compound  symmetry  theory  result
ScZnB₅O₁₀  P2₁/c  ML-HSE06  ε_∞ 3.00
vanadium cobalt molybdenum oxide (V₂Co₂Mo₃O₁₉)  C2/m  ML-r²SCAN  electronic contribution to the dielectric constant from r2SCAN 5.01
K₂Ti₃O₆(O₂)  Cmcm  ML-HSE06  ε_∞ 3.41
FeGdO3  Ibca  ML-r²SCAN  ε_∞ 5.37